Machine-learning estimates, not calculations

Compound  Symmetry  System  Theory  Remark  Result
4H-SiC  -  Ag on Si's site next to interstitial C  surrogate HSE06  shallow levels aren't counted  ε(0/-1) referenced to the valence band edge 1.67 eV
germanium  -  interstitial Cu atoms with charge +2  ML-predicted r2SCAN  -  diffusion barrier 0.18 eV
silicon  -  one Na atom in an interstitial position in the first coordination shell of the S_Si substitutional defect  surrogate HSE06  shallow levels aren't counted  +2/+1 transition level relative to the CBM (downward) 1.05 eV
anatase TiO2  I41/amd  Ti_i-Ti_i complex  surrogate HSE06  shallow levels aren't counted  energy of the +3/+2 transition above the valence band top 3.5 eV